tetragonal ScGaAs2 (scandium gallium arsenide) (No. 115) | ML-HSEsol | estimated band gap E_g: 1.38 eV